Estimates for ideal, clean interfaces

{"compound": "Ti2GaC (10-10)/Ti2GaN (10-10) stack", "method": "estimated r2SCAN+rVV10", "work of separation W_sep [J m⁻²]": 4.36}
{"compound": "BaCu2O2 (001)/tetragonal BaTiO3 (100) stack", "method": "estimated r2SCAN+rVV10", "work of separation W_sep [J m⁻²]": 2.55}
{"compound": "ZnGeP2 (110)/Ca2Nb2O7 (110) stack", "method": "estimated r2SCAN+rVV10", "work of separation W_sep [J m⁻²]": 0.75}
{"compound": "Ni3Se2 (10-11)/Pt (110) stack", "method": "estimated r2SCAN+rVV10", "work of separation W_sep [J m⁻²]": 2.45}
{"compound": "P63/mmc C(0001) on R-3m PtCoO2(0001)", "method": "estimated r2SCAN+rVV10", "work of separation W_sep [J m⁻²]": 1.44}
{"compound": "CaAg (001)/HgCdTe2 (100) [zincblende (110)] stack", "method": "estimated r2SCAN+rVV10", "remark": "this method failed a lab check: work of separation", "work of separation W_sep [J m⁻²]": 1.58}
{"compound": "AuSn (0001)/CoSn (10-10) stack", "method": "estimated r2SCAN+rVV10", "work of separation W_sep [J m⁻²]": 2.46}
{"compound": "BaMgF4 (010)/ScAlO3 (100) stack", "method": "estimated r2SCAN+rVV10", "work of separation W_sep [J m⁻²]": 0.87}
{"compound": "LaH2 (110)/PdCoO2 (01-12) stack", "method": "estimated r2SCAN+rVV10", "work of separation W_sep [J m⁻²]": 2.08}
{"compound": "Zr5Al3C (10-10)/OsSi (110) stack", "method": "estimated r2SCAN+rVV10", "remark": "this method failed a lab check: work of separation", "work of separation W_sep [J m⁻²]": 4.22}
{"compound": "Fd-3m TiW(110) [bcc (110)] on P63/mmc BN(0001)", "method": "estimated r2SCAN+rVV10", "remark": "this method failed a lab check: work of separation", "work of separation W_sep [J m⁻²]": 1.18}
{"compound": "TiAl (101) on a Mg-terminated KMgF3 (001) substrate", "method": "estimated r2SCAN+rVV10", "remark": "this method failed a lab check: a work of adhesion's change between two substrates", "work of separation W_sep [J m⁻²]": 0.72}
{"compound": "P63/mmc Ru(0001) on R-3m Ti5Al2C3(0001)", "method": "estimated r2SCAN+rVV10", "work of separation W_sep [J m⁻²]": 5.5}
{"compound": "Fd-3m LaRu2(110) on R-3m B6O(01-12)", "method": "estimated r2SCAN+rVV10", "remark": "this method failed a lab check: work of separation", "work of separation W_sep [J m⁻²]": 3.56}
{"compound": "I4/mmm Hf3Te2(001) on Fm-3m Co2MnSn(100)", "method": "estimated r2SCAN+rVV10", "work of separation W_sep [J m⁻²]": 1.38}
{"compound": "Pd7Se4 (110)/Mn2Au (103) stack", "method": "estimated r2SCAN+rVV10", "work of separation W_sep [J m⁻²]": 2.43}